Properties predicted by machine learning (not first-principles results)

[ML-GW (G0W0@r²SCAN)] ThPa2C2O3 (R3m): estimated minimum direct band gap with spin-orbit coupling = 1.5 eV
[ML-r2SCAN] Ti2CoCu2Cd2 (I4/mmm): abs(P(EF)) = 0 %
[ML-r²SCAN+rVV10] C22H32N4O4 (P-1): stiffness matrix element C66 = 7 GPa
[ML-r²SCAN with spin–orbit coupling] Li3Cu2H9 (P63/mmc): r2SCAN+SOC band gap = 0.9 eV